Rough figures, taken from calculations and perturbed at random.

Note on Zr vacancy in ZrSiO4 (I41/amd) (remark: v_Zr(-4) may not be converged): trap level Et − Ev (2-/4-) with approximate r²SCAN is 1.6 eV.
The valence band step from RbLaSe₂ to HfO₂ obtained with approximate r2SCAN+rVV10 with HSE06 band edges for P42/nmc HfO2(001) on R-3m RbLaSe2(11-20) is -3.1 eV.
The table lists the approximate r²SCAN segregation energy at the most favorable site for the Ta host with Ni solute at T = 700 K as -1.50 eV.
Density functional theory with approximate HSE06 puts the trap level Et − Ev (5+/3+) for F on O's site next to N on O's site in monoclinic HfO2 (P21/c) at 1.23 eV.
The table lists the approximate r²SCAN segregation energy at the most favorable site for the Ru host with Mn solute at T = 600 K as about 0.06 eV.
For a system consisting of tin hopping between interstitial positions in orthorhombic HfO₂ (hafnium dioxide) (#29, polar orthorhombic, charge state +4) (remark: r2SCAN's barrier changed by +0.41 eV from the smaller supercell to the larger, so it may not be converged in the cell's size), the approximate r²SCAN diffusion barrier in the (0 1 0) plane (upper limit) is 3.1 eV.
Based on approximate r²SCAN, the rigid work of separation for the crystalline Be–amorphous HfSiO₄ interface, with 4.5 interfacial O atoms per nm² (remark: a learned potential made the glass) is estimated at about 2.53 J/m^2.
The valence band step from WSe₂ to CdI₂ for the WSe₂/CdI₂ vdW heterojunction (remark: this method failed a lab check: barrier for holes), according to approximate r2SCAN+rVV10 with HSE06 band edges, is -1.09 eV.
We consider GaAs0.5P0.5/In0.125Al0.125Ga0.75P on AlP(001), for which the approximate HSE06 with spin–orbit coupling valence band step from In₀.₁₂₅Al₀.₁₂₅Ga₀.₇₅P to GaAs₀.₅P₀.₅ is about 0.18 eV.
Here the conduction band step from Al₀.₈₇₅Ga₀.₁₂₅As₀.₆₂₅Sb₀.₃₇₅ to Al₀.₂₅Ga₀.₇₅As₀.₄₃₇₅Sb₀.₅₆₂₅ for the Al₀.₈₇₅Ga₀.₁₂₅As₀.₆₂₅Sb₀.₃₇₅/Al₀.₂₅Ga₀.₇₅As₀.₄₃₇₅Sb₀.₅₆₂₅ heterojunction, pseudomorphic on InP(001) is given by approximate HSE06 with spin–orbit coupling as about -0.08 eV.
Result for Na as an interstitial at the interface of Ge on Si(110) (1.59×10¹⁴ per cm²), approximate r²SCAN level, E(impurity at interface) − E(impurity in bulk Ge): -0.01 eV.
